Estimated by a model fitted to DFT

- wurtzite GaN, extra Fe atom between lattice sites as a nearest neighbour of Y substituting for Ga: estimated HSE06 (remark: shallow levels aren't counted) thermodynamic +2/+1 level above the valence band 0.93 eV
- monoclinic HfO2 [P21/c], O interstitial paired with substitutional Li on the Hf site at nearest-neighbour distance: ML-predicted HSE06 (remark: shallow levels aren't counted) 0/-1 level relative to the VBM 1.32 eV